Machine-learning estimates, not calculations

* Si, Ag-Ru pair (Ag_Si–Ru_Si): estimated HSE06 hybrid DFT binding energy E_b for (Ag_Si-Ru_Si)[-] formed from Ag_Si[-] + Ru_Si[0] (> 0 is attractive) 1.91 eV
* zinc-blende ZnS (space group F-43m), Si interstitial migration, charge state -2: ML-r2SCAN meta-GGA migration barrier 1.04 eV
* low quartz (SiO2), Na-K pair (Na_Si–K_i): ML-predicted HSE06 hybrid DFT binding energy E_b for (Na_Si-K_i)[2-] formed from Na_Si[3-] + K_i[+] (> 0 is attractive) 3.22 eV
* GaN, Li-Nb pair (Li_Ga–Nb_Ga): ML-HSE06 hybrid DFT (remark: shallow levels aren't counted) (0/-) level relative to the valence band maximum 3.04 eV
* diamond-cubic Ge (space group Fd-3m), Re on Ge's site next to Zn on Ge's site: ML-estimated HSE06 hybrid DFT (remark: shallow levels aren't counted) (+/0) level's depth below the conduction band minimum 0.11 eV
* ZnSe, Ge interstitial migration, charge state 0: ML-predicted r2SCAN meta-GGA migration barrier 0.65 eV
* hexagonal La2O3 (space group P-3m1), defect pair of a Ni interstitial and a vanadium interstitial: ML-predicted HSE06 hybrid DFT binding energy E_b for (Ni_i-vanadium_i)[-] formed from Ni_i[0] + vanadium_i[-] (> 0 is attractive) 0.64 eV
* rutile GeO2, In-Fe pair (In_Ge–Fe_i): surrogate HSE06 hybrid DFT (remark: shallow levels aren't counted) (2+/+) level relative to the valence band maximum 1.24 eV